Surrogate-model predictions

[ML-r²SCAN+rVV10] orthorhombic NiGe(101)/orthorhombic ScGe(001) interface: ideal work of separation = 2.4 J/m^2
[ML-r²SCAN+rVV10] Fm-3m PtSn2(110) on I41/amd Sn(101): ideal work of separation = 1.2 J/m^2
[ML-r²SCAN+rVV10] cubic PdAs₂(100)/tetragonal NbAs(001) interface: ideal work of separation = 3.3 J/m^2
[ML-r²SCAN+rVV10] Sr(001)/PtSi(111) (remark: this method has passed no lab check, and failed one on pairs that react): ideal work of separation = 2.2 J/m^2
[ML-r²SCAN+rVV10] Pnma TiSi(001) on F-43m BN(110) (remark: this method failed a lab check: work of separation): ideal work of separation = 1.4 J/m^2
[ML-r²SCAN+rVV10] AgMg(110)/zinc blende-type SiC(110) (remark: this method failed its lab check): ideal work of separation = 2 J/m^2
[ML-r²SCAN+rVV10] cubic Pt(100)/orthorhombic Ru₄Si₃(001) interface: ideal work of separation = 4.4 J/m^2
[ML-r²SCAN+rVV10] cubic Ir(111)/orthorhombic AgCd₂GaS₄(100) interface (remark: this method failed a lab check: work of separation): ideal work of separation = 1.8 J/m^2
[ML-r²SCAN+rVV10] trigonal TiSe₂(0001)/tetragonal NbP(001) interface: ideal work of separation = 2.3 J/m^2
[ML-r²SCAN+rVV10] Rh(001)/Ta-terminated tungsten carbide-type TaN(10−11) (remark: this method has passed no lab check, and failed one on pairs that react): ideal work of separation = 5.4 J/m^2
[ML-r²SCAN+rVV10] cubic TmTl(111)/hexagonal Ta₅N₆(0001) interface: ideal work of separation = 3.2 J/m^2
[ML-r²SCAN+rVV10] monoclinic TaAs₂(20-1)/cubic Ni(111) interface: ideal work of separation = 3.2 J/m^2